Provenance: each value below was estimated by a machine-learned model emulating the named method, and none was calculated or measured. Some random noise has been added.

Using ML-estimated r2SCAN, we find that the dopant segregation energy (positive if the dopant prefers the semiconductor interior to every interface site) for one Li atom in an interstitial position located at the Si(001)/Au boundary (remark: an idealized interface) is -1.4 eV.
Modelling Cu(111) on B-ended rhenium diboride-type ReB2(0001) with 9.8 Cl atoms per square nanometre where the two meet (remark: this method has passed no lab check, and failed one on pairs that react) with ML-estimated r2SCAN+rVV10, one finds that the separation energy per unit area (after relaxation, impurity kept on the side that minimizes the energy) is about 0.8 J/m2.
With the ML-estimated r2SCAN functional, the segregation energy (minimum dopant energy over interface sites minus its energy within the semiconductor) for the Se_Si substitutional defect at the Bi (arsenic type)/Si(111) interface (remark: an idealized interface) works out to -2.1 eV.
System: the H adatom adjacent to a single W vacancy in monolayer WSe2; functional: ML-estimated HSE06; neutral-state binding energy: about 1.8 eV.
The separation energy per unit area (after relaxation, impurity kept on the side that minimizes the energy) for Al(001) bonded to Ti-ended TiB2(0001) (aluminium diboride structure) with S at a coverage of 0.67 ML in between (remark: this method has passed no lab check, and failed one on pairs that react), according to ML-estimated r2SCAN+rVV10, is about 1.0 J/m².
Density functional theory with ML-estimated r2SCAN puts the segregation energy (best interface site versus semiconductor bulk, negative values favour pile-up) for Nb at an interstitial site sitting between the Cr3Ga (relaxed from COD 1524415) film and the Si(001) surface (remark: an idealized interface) at -2.75 eV.
Using ML-estimated HSE06, we find that the incremental interstitial binding energy for a single B interstitial held at the vacancy-dopant cluster As4V in silicon (remark: all defects neutral) is about 3.6 eV.
Evaluating the defect-pair binding energy for the Bi_N substitutional defect immediately neighbouring a single Bi atom replacing B in bulk hexagonal BN (remark: all defects neutral) with ML-estimated HSE06 gives about 2.6 eV.
The ML-estimated HSE06 functional places the interstitial-to-cluster binding energy for a single Sb2V defect in silicon after capturing the Hf interstitial (remark: all defects neutral) at about 2.6 eV.
ML-estimated r2SCAN segregation energy per dopant atom for Se occupying one Si site at the interface that Si(110) forms with V3Ge (relaxed from COD 1538974) (remark: an idealized interface): -1.9 eV.
We report the ML-estimated HSE06 defect binding energy (pair and separate parts all uncharged, positive means bound) for Si occupying one Ce site and one Al atom in an interstitial position in adjacent positions in the fluorite CeO2 lattice as about 2.9 eV.
The predicted binding energy (separated minus paired, all defects neutral) for the 1NN complex of substitutional C on the Zn site with Ca substituting for Zn in zinc-blende ZnTe, using ML-estimated HSE06, is 0.6 eV.
